crystal  symmetry  system  theory  result
PdTa$_{4}$B  P4/mcc  -  ML-r²SCAN  root-mean-square Fermi velocity 2.8 ×10⁵ m/s
Ga$_{6}$Sr$_{5}$O$_{14}$  P2$_{1}$/c  Rh on the Ga site  ML-r²SCAN, against HSE06's band edges  depth of the defect's deepest level from the nearer band edge 1.8 eV
ErBr2Cl  Cmcm  -  ML-r²SCAN+rVV10 shifted to the HSE06 gap  refractive index extrapolated to infinite wavelength 1.9
TaLaO$_{4}$  P2/c  -  ML-r²SCAN  frequency of the highest phonon mode 829 1/cm
CaSb2O6  P42/mnm  -  ML-r²SCAN  estimated hydrostatic deformation potential of the gap (dE_g/dlnV) -9.8 eV
cubic Cu(110) with a cubic YMg(110) overlayer, lattice match 2  -  -  ML-r²SCAN+rVV10  contact potential difference V$_{CPD}$ -0.8 eV
Tl$_{2}$Mn$_{4}$Rb$_{2}$GeCl$_{14}$  C2/c  -  ML-r²SCAN+U+rVV10 shifted to the HSE06 gap  direct optical absorption onset E$_{onset}$ at 1 μm⁻¹ 4.6 eV
tetragonal MnPt(110) with a cubic Mo$_{3}$Ge(110) overlayer  -  -  ML-r²SCAN+rVV10  contact potential difference V$_{CPD}$ -0.6 eV
Na$_{2}$AsPuO$_{6}$  R3  -  ML-r²SCAN shifted to the HSE06 gap  refractive index extrapolated to infinite wavelength 2.0
Sr2MnIr3Ge4  P-4m2  -  ML-r²SCAN  average speed of sound 2.2 km/s
Li2HfO3  Cmmm  -  ML-r²SCAN shifted to the HSE06 gap  limiting efficiency of a 0.5-micrometre-thick solar cell based on the direct absorption spectrum 0 %
CuMgP2  P-3m1  -  ML-r²SCAN  crystallographic density D$_{x}$ 3.8 g/cm3